These calculated values have been blurred a little, so none is exact

Lu on the Hf site next to Nb at a Hf site in monoclinic HfO2 was studied in approximate HSE06, where its thermodynamic charge transition level (+1/0) from the valence band equals 0.06 eV.